ML estimates for possibly hypothetical materials:

ML-r²SCAN gives amorphous SiO2/HfO2 with an oxide layer of 75% Ti and 25% Al (remark: a learned potential made the glass; this method failed a lab check; the HfO2 is largely crystalline) a threshold voltage shift of 0.006 V.

ML-r²SCAN+rVV10 predicts that the NiSi₂(111)–1L antimonene interface has a rigid work of separation of 0.79 J m-2.

ML-r²SCAN predicts that the PdIn/In₂AsP(001) interface has an interfacial energy of 0.80 J m-2.

ML-r²SCAN predicts that a dilute Sc impurity in Nb has an enthalpy of solution from the pure element of 0.56 eV.

ML-GW (G0W0 from r²SCAN) gives ordered Hg₀.₅Cd₀.₅Se (Cm) a predicted band gap of 0.60 eV.

ML-r²SCAN+rVV10 predicts that Hf–B–O–N glass (25.5 at.% Hf, 19.3 at.% B, 5.5 at.% O and 49.7 at.% N) (remark: a learned potential made the glass) has a ΔE_f of -1.67 eV/atom.

ML-r²SCAN gives Zr3Te2Si2P2 (P6322) a ΔH_f of -0.88 eV/atom.

ML-r²SCAN with HSE06's shift gives amorphous Al59Rh21B20 oxide (remark: a learned potential made the glass; this method failed a lab check) a predicted Tauc gap of 4.27 eV.

an ML model of a learned potential gives GaSbSeS glass (atomic ratio Ga:Sb:Se:S = 31:12:46:11) a specific mass of 4.66 g/cm^3.

ML-r²SCAN with HSE06 band edges gives a Eu-on-Ni substitution in B₂NiO₆Sn (P2/c) (remark: further charges may be stable) an ε(−1/0) − E_v of 4.57 eV.

ML-r²SCAN gives BaNbO2N (P4mm) an effective mass of holes of 0.89 m_e.

ML-r²SCAN gives CaGe₄O₉ (C2) an ε_s of 11.2.

ML-r²SCAN+rVV10 gives AtBa₂HO (C2/m) an effective mass of holes of 3.9 m_e.

ML-r²SCAN gives intermetallic La₆In₃Ga₂Ag₃ (P4/mmm) a shear modulus μ of 22.4 GPa.

ML-HSE06 predicts that the (011) surface of FeTeO4 (Pnma) (from the bulk band edges) has an ionization potential of 6.42 eV.

ML-r²SCAN+rVV10 predicts that BaGe₂O₃ (P2₁/c) (temperature: 300) has an isotope-pure κ_ph at T = 300 K, averaged over directions (BTE, r2SCAN) of 1.68 W/(m K).

ML-r²SCAN+rVV10 with HSE06 band edges gives CoAl(110) on Ga2O3(010) (β-gallia structure) a Schottky barrier height for electrons of 0.75 eV.

ML-r²SCAN+U predicts that the (01-12) surface of ZrSnF6 (R-3m) (from the bulk band edges) has an ionization potential of 7.69 eV.

ML-r²SCAN+rVV10 gives Cu(001) on ScPO4(100) (zircon structure) (remark: this method failed a lab check) a separation work of 0.70 J m-2.

ML-HSE06 gives C₁₄H₁₄CdN₆O₃S₂ (C2/c) a predicted band gap of 3.79 eV.

ML-r²SCAN+rVV10 predicts that the (011̄) surface plane of BiNa₃Sb₂Se₆ (P1̄) has an E_surf of 0.35 J m-2.

ML-HSE06 gives AsSbSe glass (atomic ratio As:Sb:Se = 37:12:51) (remark: a learned potential made the glass) a predicted E_g (without band tails) of 2.01 eV.

ML-r²SCAN predicts that a crystalline Zr₃TiN₄ gate on a-Al₂O₃ (remark: a learned potential made the glass) has an unrelaxed work of adhesion of 1.63 J m-2.

ML-r²SCAN predicts that ClInO₄W (C2/m) has an ε_s of 6.6.